* Si6As6Se88 glass: ML-DFT-r2SCAN (remark: a learned potential made the glass) DC dielectric constant 8
* Ge14As6Se52Te28 glass: ML-DFT-r2SCAN (remark: a learned potential made the glass) DC dielectric constant 14
* 56.5ZrO2-34.8MgO-8.7La2O3 glass (mol%): ML-DFT-r2SCAN (remark: a learned potential made the glass) DC dielectric constant 21
* 39.9Al2O3-60.1BaO glass (mol%): ML-DFT-r2SCAN (remark: a learned potential made the glass) DC dielectric constant 12
* 60TeO2-32GeO2-8ZnO glass (mol%): ML-DFT-r2SCAN (remark: a learned potential made the glass) DC dielectric constant 15
* Mg0.47Al0.37Y0.16O0.874N0.261 glass: ML-DFT-r2SCAN (remark: a learned potential made the glass) DC dielectric constant 12
* amorphous B85Si15 oxynitride with 16% N: ML-DFT-r2SCAN (remark: a learned potential made the glass) DC dielectric constant 3.8
* amorphous Hf80Al10Si10 oxide: ML-DFT-r2SCAN (remark: a learned potential made the glass) DC dielectric constant 16
* 40.3SrO-34TeO2-14.5Nb2O5-11.3Ta2O5 glass (mol%): ML-DFT-r2SCAN (remark: a learned potential made the glass) DC dielectric constant 17
* amorphous Al57Si34Ta9 oxide: ML-DFT-r2SCAN (remark: a learned potential made the glass) DC dielectric constant 7.0
* amorphous Al48Ti27Si17Y8 oxide: ML-DFT-r2SCAN (remark: a learned potential made the glass) DC dielectric constant 12
* amorphous Al66Si14Ba10Sc10 oxide: ML-DFT-r2SCAN (remark: a learned potential made the glass) DC dielectric constant 9
* 77TiO2-14.9Ta2O5-8BaO glass (mol%): ML-DFT-r2SCAN (remark: a learned potential made the glass) DC dielectric constant 26
* Al0.52Si0.48O0.505N0.824 glass: ML-DFT-r2SCAN (remark: a learned potential made the glass) DC dielectric constant 9
* Y30S47Te23 glass: ML-DFT-r2SCAN (remark: a learned potential made the glass) DC dielectric constant 21
* P0.67Ca0.33O1.508N0.331 glass: ML-DFT-r2SCAN (remark: a learned potential made the glass) DC dielectric constant 8
* 41.5TiO2-17La2O3-32.7SiO2-8.8Sc2O3 glass (mol%): ML-DFT-r2SCAN (remark: a learned potential made the glass) DC dielectric constant 18
* 62.1SiO2-26.9K2O-11Sc2O3 glass (mol%): ML-DFT-r2SCAN (remark: a learned potential made the glass) DC dielectric constant 7.4
* 50.6SnO2-20.5Al2O3-28.9ZrO2 glass (mol%): ML-DFT-r2SCAN (remark: a learned potential made the glass) DC dielectric constant 14
* Al0.34Zr0.33Zn0.28Ti0.05O0.62N0.62 glass: ML-DFT-r2SCAN (remark: a learned potential made the glass) DC dielectric constant 18
* Bi0.81La0.1Zr0.09O0.489N0.704 glass: ML-DFT-r2SCAN (remark: a learned potential made the glass) DC dielectric constant 28
* Ge44Ga19Te17Sb20 glass: ML-DFT-r2SCAN (remark: a learned potential made the glass) DC dielectric constant 25
* 65.5Ta2O5-12.7Y2O3-18.2SiO2-3.6La2O3 glass (mol%): ML-DFT-r2SCAN (remark: a learned potential made the glass) DC dielectric constant 17
* amorphous Sc45Si45Al10 oxide: ML-DFT-r2SCAN (remark: a learned potential made the glass) DC dielectric constant 10
* amorphous Hf52Ta25La17Si6 oxide: ML-DFT-r2SCAN (remark: a learned potential made the glass) DC dielectric constant 19
* 32.5In2O3-38.4SiO2-29.1GeO2 glass (mol%): ML-DFT-r2SCAN (remark: a learned potential made the glass) DC dielectric constant 10
* Si71H29 glass (ρ = 2.133 g/cm³): ML-DFT-r2SCAN (remark: a learned potential made the glass) DC dielectric constant 13
* amorphous Si95N5 oxide: ML-DFT-r2SCAN (remark: a learned potential made the glass) DC dielectric constant 3.9
* amorphous Pb54Al28Hf18 oxide: ML-DFT-r2SCAN (remark: a learned potential made the glass) DC dielectric constant 18
* amorphous Ti57Hf43 oxide: ML-DFT-r2SCAN (remark: a learned potential made the glass) DC dielectric constant 25
* 54WO3-46HfO2 glass (mol%): ML-DFT-r2SCAN (remark: a learned potential made the glass) DC dielectric constant 12
* 21.2B2O3-40SiO2-38.8ZnO glass (mol%): ML-DFT-r2SCAN (remark: a learned potential made the glass) DC dielectric constant 6.0